A fitted model's guesses:

| Compound | Symmetry | Functional | Hole effective mass in the ab plane [m₀] |
|---|---|---|---|
| CsK2PSe4 | I-42m | ML-r2SCAN+rVV10 | 2.22 |
| lithium magnesium copper fluoride Li$_{2}$MgCuF$_{6}$ | R3, No. 146 | ML-r2SCAN+U | 26.6 |
| Rb$_{2}$Sn(OH)$_{6}$ | R-3, No. 148 | ML-r2SCAN | 10.1 |
| Ca$_{2}$OTe | P4/nmm, No. 129 | ML-r2SCAN+rVV10 | 0.92 |
| Cs2CdSnO4 | I-4 | ML-r2SCAN+rVV10 | 3.6 |
| Cs$_{2}$NbBr$_{3}$OF$_{2}$ | R32, No. 155 | ML-r2SCAN+rVV10 | 4.2 |
| Cs2PaSI5 | I4mm | ML-r2SCAN+rVV10 | 1.64 |
| radium calcium tin oxide Ra$_{3}$CaSn$_{2}$O$_{6}$ | P-3m1, No. 164 | ML-r2SCAN | 0.77 |